Approximate values from a learned model for materials that may not exist:

Calculations on a neutral Y vacancy in Cs2YScTe4 (Pmmn) (Y-rich) with ML-r2SCAN yield a ΔE_f of 6.8 eV. With ML-r2SCAN, we obtain for a neutral Cu vacancy (VCu) in hexagonal Cu5Ge3 (P6_3/mcm) (Cu-rich) a ΔE_f of 0.0 eV. Calculations on a neutral S vacancy (VS) in orthorhombic Na5C4S2 (Cmcm) (S-rich) with ML-r2SCAN yield a ΔE_f of 3.8 eV. With ML-r2SCAN, we obtain for a neutral Pb vacancy (VPb) in orthorhombic Ga8PbSr3S16 (Fddd) (Pb-rich) a ΔE_f of 3.9 eV. With ML-r2SCAN, we obtain for a neutral Ca vacancy (VCa) in hexagonal Ca2SiN (P6_3/mmc) (Ca-rich) a ΔE_f of 2.6 eV. Calculations on a neutral Ca vacancy (Vac_Ca) in orthorhombic V2CaO6 (Pnma) (Ca-rich) with ML-r2SCAN yield a ΔE_f of 11.2 eV. With ML-r2SCAN+rVV10, we obtain for a neutral Sn vacancy in Ba3SnO (Pm-3m) (Sn-rich) a ΔE_f of 3.6 eV. With ML-r2SCAN, we obtain for a neutral Sn vacancy (VSn) in cubic SnRhFe (F-43m) (Sn-rich) a ΔE_f of 2.6 eV. Calculations on a neutral P vacancy (VP) in cubic Ir2MgP (Fm-3m) (P-rich) with ML-r2SCAN+rVV10 yield a ΔE_f of 0.0 eV. With ML-r2SCAN, we obtain for a neutral Rb vacancy (VRb) in trigonal Hg2TlRb3S4 (P31c) (Rb-rich) a ΔE_f of 3.3 eV. With ML-r2SCAN, we obtain for a neutral Fe vacancy (VFe) in orthorhombic Fe7Ca2 (Cmcm) (Fe-rich) a ΔE_f of 1.2 eV. With ML-r2SCAN, we obtain for a neutral N vacancy in AlGa2N3 (Cmc21) (N-rich) a ΔE_f of 4.6 eV. With ML-r2SCAN, we obtain for a neutral Fe vacancy (VFe) in orthorhombic ordered Zr1.5Ti1.5Fe2P4 (Immm) (Fe-rich) a ΔE_f of 0.4 eV. With ML-r2SCAN, we obtain for a neutral Cu vacancy (VCu) in tetragonal Zn8Cu4Y (I4/mmm) (Cu-rich) a ΔE_f of 0.9 eV. Calculations on a neutral Ge vacancy in Sr3GeO (Imma) (Ge-rich) with ML-r2SCAN yield a ΔE_f of 3.5 eV. Calculations on a neutral O vacancy (VO) in tetragonal CdNa2GeO4 (I-42m) (O-rich) with ML-r2SCAN yield a ΔE_f of 3.8 eV. With ML-r2SCAN, we obtain for a neutral O vacancy in EuPdSbO6 (P-31c) (O-rich) a ΔE_f of 2.2 eV. With ML-r2SCAN, we obtain for a neutral Co vacancy (VCo) in tetragonal Ir2CoLi (P4/mmm) (Co-rich) a ΔE_f of 1.7 eV. Calculations on a neutral O vacancy (VO) in cubic As12SiO20 (I23) (O-rich) with ML-r2SCAN yield a ΔE_f of 2.7 eV. Calculations on a neutral S vacancy (VS) in triclinic Y13BaRb12SbS25 (P1) (S-rich) with ML-r2SCAN yield a ΔE_f of 5.1 eV. With ML-r2SCAN+rVV10, we obtain for a neutral Se vacancy (VSe) in rhombohedral Ag2SrSe2 (R-3m) (Se-rich) a ΔE_f of 2.7 eV. With ML-r2SCAN+rVV10, we obtain for a neutral S vacancy (VS) in orthorhombic Y4CS2 (Cmmm) (S-rich) a ΔE_f of 5.1 eV. With ML-r2SCAN, we obtain for a neutral S vacancy (VS) in trigonal Sn2Li8As2S3 (P-3m1) (S-rich) a ΔE_f of 4.7 eV. Calculations on a neutral Ti vacancy in TiSe5 (Cmcm) (Ti-rich) with ML-r2SCAN yield a ΔE_f of 5.8 eV. With ML-r2SCAN, we obtain for a neutral Li vacancy (VLi) in tetragonal SnZnLi2S4 (I-4) (Li-rich) a ΔE_f of 3.9 eV. With ML-r2SCAN+U, we obtain for a neutral Tl vacancy (VTl) in tetragonal TlCoMg14O16 (P4/mmm) (Tl-rich) a ΔE_f of -0.1 eV. Calculations on a neutral Ba vacancy (VBa) in orthorhombic In4Pt4Ba3 (Immm) (Ba-rich) with ML-r2SCAN yield a ΔE_f of 2.9 eV. With ML-r2SCAN, we obtain for a neutral Ir vacancy (VIr) in tetragonal PbIr3 (I4/mcm) (Ir-rich) a ΔE_f of 0.2 eV. With ML-r2SCAN, we obtain for a neutral In vacancy (VIn) in trigonal ordered In0.5Al0.5Te (P3m1) (In-rich) a ΔE_f of 1.0 eV. Calculations on a neutral La vacancy (VLa) in hexagonal La2Y (P6_3/mmc) (La-rich) with ML-r2SCAN yield a ΔE_f of 1.5 eV. With ML-r2SCAN, we obtain for a neutral S vacancy (VS) in triclinic Cs2GeS3 (P-1) (S-rich) a ΔE_f of 1.6 eV. Calculations on a neutral Cl vacancy in Gd7RuCl12 (R-3) (Cl-rich) with ML-r2SCAN+rVV10 yield a ΔE_f of 4.5 eV.